# Approximate values from a learned model for known or invented materials

Formula	Symmetry	Functional	Remark	Result
YH2(111) contact to BiOF(001)	-	ML-r2SCAN+rVV10 with HSE06 band edges	this method failed a lab check	electron injection barrier 0.0 eV
triclinic C11H14N2OS	P-1, triclinic	ML-r2SCAN+rVV10	-	formation energy per atom -0.1 eV/atom
hexagonal Mg3NbSc3Si2	P-62m, hexagonal	ML-r²SCAN	-	formation energy per atom -0.3 eV/atom
Pt3Sn on top of AlGaN2(000-1)	-	ML-r²SCAN	-	interfacial energy σ 1.3 J m⁻²